Surrogate-model predictions

Calculations on a ThP (100)/LaS (100) junction with ML-r2SCAN+rVV10 yield a W_sep of 1.9 J/m2.

Calculations on P-3m1 Sb2Te(0001) on P-3m1 SrMg2Sb2(0001) with ML-r2SCAN+rVV10 (remark: this method failed a lab check: work of separation) yield a W_sep of 0.4 J/m2.